Q: What does ML-r²SCAN+rVV10 give for CuAl2-type W2B (101) covered by V (110) (remark: this method failed a lab check)?
A: The ideal work of separation is 5.64 J m-2.

Q: What does ML-r²SCAN+rVV10 give for TiN(001) on SnO2(110) (rutile structure) (remark: this method failed a lab check)?
A: The ideal work of separation is 1.74 J m-2.

Task: estimate the ML-r²SCAN+rVV10 result for rock salt-type SrO (110) covered by TiAl (101) (remark: this method failed a lab check).
Answer: ideal work of separation 1.74 J m-2

Task: estimate the ML-r²SCAN+rVV10 result for ζ-Fe2N-type V2C (111) covered by Ta (110) (remark: this method failed a lab check).
Answer: ideal work of separation 4.56 J m-2

Q: What does ML-r²SCAN+rVV10 give for wurtzite-type ZnO (11−20) covered by Ta (110) (remark: this method failed a lab check)?
A: The ideal work of separation is 2.84 J m-2.

Task: estimate the ML-r²SCAN+rVV10 result for NiAl(110) on SiO2(100) (rutile structure) (remark: this method failed a lab check).
Answer: ideal work of separation 0.26 J m-2

Task: estimate the ML-r²SCAN+rVV10 result for aluminium diboride-type MgB2 (10−11) covered by Sb (0001) (remark: this method failed a lab check).
Answer: ideal work of separation 0.99 J m-2

Task: estimate the ML-r²SCAN+rVV10 result for CuAl2-type Mo2B (101) covered by Li (110) (remark: this method failed a lab check).
Answer: ideal work of separation 2.42 J m-2

Task: estimate the ML-r²SCAN+rVV10 result for ZrO2 (210) (polar orthorhombic hafnia type) covered by CuZn (110) (remark: this method failed a lab check).
Answer: ideal work of separation 1.03 J m-2

Q: What does ML-r²SCAN+rVV10 give for SiO2 (101) (α-cristobalite type) covered by Ru (0001) (remark: this method failed a lab check)?
A: The ideal work of separation is 0.44 J m-2.

Task: estimate the ML-r²SCAN+rVV10 result for Pd(001) on PdSi(011) (MnP structure) (remark: this method failed a lab check).
Answer: ideal work of separation 4.03 J m-2

Task: estimate the ML-r²SCAN+rVV10 result for anti-CdI2-type Ta2C (01−12) covered by Ni (001) (remark: this method failed a lab check).
Answer: ideal work of separation 4.39 J m-2